formula; space group; case; functional; remark; result
1L-Bi2Se3 in contact with ZrC(100); -; -; ML-r2SCAN+rVV10; -; unrelaxed W_sep 0.57 J m-2
Be7ZnTeS7; #2; -; ML-DFT-HSE06; -; predicted electronic band gap 3.66 eV
PtIrBr7; #148; (01-12) surface; ML-r2SCAN+rVV10; -; surface formation energy 0.26 J m-2
R32 Ga7Te10(01-12) on R3m MoS2(0001); -; -; ML-r2SCAN+rVV10; this method failed a lab check; work of separation per unit area 0.22 J m-2
K2ZrPb3O9; #12; -; ML-r2SCAN+rVV10; -; B_0 87 GPa
Cr2GeS4; #62; neutral Ge vacancy defect (Vac_Ge), germanium chemical potential at its upper limit; ML-DFT-r2SCAN; -; formation energy E_f 0.97 eV
Sc3V7O22; P42/nmc; -; ML-DFT-r2SCAN; -; effective mass of holes 8.8 m0
Cu9Co2Ge; P4/mmm; -; ML-DFT-r2SCAN; -; Drude plasma energy ħΩ_p 4.33 eV